Estimates for ideal, clean interfaces

With surrogate r2SCAN+rVV10, we obtain for CoAl(110) deposited on WC-terminated W<sub>2</sub>C(110) (remark: this method has passed no lab check, and failed one on pairs that react) a work of separation of 3.8 J/m².
Calculations on YB<sub>2</sub>(10-11) on β-W(100) with surrogate r2SCAN+rVV10 yield a work of separation of 4.8 J/m².
Calculations on B(11-20) on BaS<sub>3</sub>(001) with surrogate r2SCAN+rVV10 yield a work of separation of 1.68 J/m².
With surrogate r2SCAN+rVV10, we obtain for Fm-3m Li2Se(110) on I4/mmm Ba2SnO4(001) a work of separation of 0.75 J/m².
With surrogate r2SCAN+rVV10, we obtain for SrRuO<sub>3</sub>(100) on BiAlO<sub>3</sub>(11-20) (remark: this method failed a lab check: work of separation) a work of separation of 3.44 J/m².
Calculations on Fm-3m Rh2P(111) on P-6m2 WN(10-10) with surrogate r2SCAN+rVV10 yield a work of separation of 1.95 J/m².
With surrogate r2SCAN+rVV10, we obtain for Cu<sub>3</sub>Al(001) on SrHBr(001) (remark: this method failed a lab check: work of separation) a work of separation of 0.38 J/m².
Calculations on P63/mmc Zr2N2S(0001) on R-3m NaRhO2(10-14) with surrogate r2SCAN+rVV10 yield a work of separation of 1.73 J/m².